Estimates, from a fitted model

For each compound: ML-estimated band gap energy [eV]; ML-estimated polycrystalline Young's modulus [GPa]; ML-estimated mean atomic volume [Å^3]; ML-estimated thermal conductivity [W/(m K)]
LiGaSnTe4, 1.04 31.2 32.0 1.6
GaTiLiO4, 3.84 181 10.24 3.0
La0.1B1.9H3O2, 5.86 26.7 9.61 3.2
In2Sr2Se5, 2.17 47.7 28.8 0.8
GeS0.48Se0.52, 1.34 49.5 21.6 1.5
Zn2V2CaO8, 2.99 88 13.08 1.8
In1.97Mo0.03O3, 3.16 174 12.81 10
Tm0.85La0.15PO4, 8.26 156 12.07 4.8